Output of a DFT surrogate (not simulated directly)

Co2 Ta4 Ti1 Zr1 (P2_1, no. 4) was studied in ML-r²SCAN, where its interband ε2 averaged over 800–2500 nm equals 55.4. Within ML-r²SCAN, Ca2 Ge1 Zn2 (C2/m, no. 12) is found to have an interband ε2 averaged over 800–2500 nm of 22.0. Within ML-r²SCAN, V10Cr5Ga2Os3 (Fm-3m) is found to have an interband ε2 averaged over 800–2500 nm of 49.3. Within ML-r²SCAN, B1 Mo1 W1 (Pnma, no. 62) is found to have an interband ε2 averaged over 800–2500 nm of 43.5. Al1 Hf2 Pd9 (P4/mmm, no. 123) was studied in ML-r²SCAN, where its interband ε2 averaged over 800–2500 nm equals 18.3. Within ML-r²SCAN, Ir8 Mg2 Ni2 Sc15 (P-6m2, no. 187) is found to have an interband ε2 averaged over 800–2500 nm of 38.7. V2Os3Al (P-3m1) was studied in ML-r²SCAN, where its interband ε2 averaged over 800–2500 nm equals 21.5. Within ML-r²SCAN, Ga10 Ni1 Sc3 (Pmmm, no. 47) is found to have an interband ε2 averaged over 800–2500 nm of 38.6. Fe5 Lu1 (P6/mmm, no. 191) was studied in ML-r²SCAN, where its interband ε2 averaged over 800–2500 nm equals 33.8. Cu3 Mg1 Ti2 (P4/mmm, no. 123) was studied in ML-r²SCAN, where its interband ε2 averaged over 800–2500 nm equals 35.2. Hf2 Pd3 Sc1 (P4/mmm, no. 123) was studied in ML-r²SCAN, where its interband ε2 averaged over 800–2500 nm equals 24.7. Within ML-r²SCAN, B3 Y4 (Pmmm, no. 47) is found to have an interband ε2 averaged over 800–2500 nm of 25.1.